Estimates, from a fitted model

Columns: ML-estimated thermal conductivity κ [W/(m K)]; ML-estimated linear thermal expansion coefficient [10⁻⁶/K]; ML-estimated atomic volume [Å³]; ML-estimated bulk modulus K [gigapascals]
TmCoSi 7.2 10.9 16.21 121
Ta2PdO6 7.0 4.2 11.83 211
Ge2PdS6 13.4 10.6 21.4 27.1
YEr0.8La0.2YbLuSi4O14 3.72 3.6 12.82 150
Ca5In2N6 4.21 12.7 16.03 89
MnSe3O (space group R-3) 1.88 15.8 22.3 31.5
Ba6AlSe3AgS5 0.75 14.9 29.2 45.0
Pb2.09Sn0.91O4 1.75 12.2 16.53 54
MnSbS3 (space group C2/m, #12) 1.46 14.1 21.7 35.6
Sn2Ge2H6S5 1.67 18.2 18.60 15.9
ErGa6Mn6 9.6 15.3 15.02 108
CaBi1.9Sm0.1Se4 0.76 15.6 27.8 44.5
HB(WO4)2 (space group C2/c, #15) 2.85 11.3 11.70 66
Zr3Co3Sb4 6.1 10.0 18.51 123
K2Zn3S3O10 (space group Pnma, #62) 1.45 20.4 14.79 36.5
FePt2S4 6.2 9.7 17.56 87
KScSe2 2.75 17.1 25.8 44.4
TmPdSb 3.04 11.4 22.5 100
As0.28Al0.7Ga0.3Sb0.72 8.6 5.3 27.0 61
Cu3MnSe4 6.9 10.3 21.1 52
Sm6TeO12 2.19 9.4 14.32 158
InP0.08Sb0.92 5.5 5.3 33.3 49.3
CI2 2.90 29.5 32.4 12.0
Cs2ZrSeO6 1.76 19.6 17.55 57
Mg2C 20.3 10.7 13.51 98
InSb3Te2 0.93 15.5 31.3 35.5
ordered In0.25Ga0.75P 19.4 5.4 21.5 82
BeSnAs2 11.1 6.4 21.8 70
RbI3 0.457 53.3 45.6 6.3
Li3GdN6O18 1.74 25.5 11.88 29.1
NdCd3P3 2.74 10.7 23.5 62
N2SO4 3.03 28.2 14.61 11.7